# Neural-network predictions for real and hypothetical materials (not calculations)

ML-r²SCAN shifted to the HSE06 gap predicts that Cu2ZrS3 (C2/m) has a birefringence at long wavelengths of 0.200. ML-DFT-r2SCAN predicts that HfCrCo (Imma, orthorhombic) has a mean phonon frequency of 173 cm-1. ML-DFT-r2SCAN predicts that AcPbGe (Cmmm, orthorhombic) has a cohesive energy of 4.03 eV/atom. ML-DFT-r2SCAN predicts that GaSi₂C₄P (I4̄2m, tetragonal) has a distance to the next conduction band of 0.53 eV.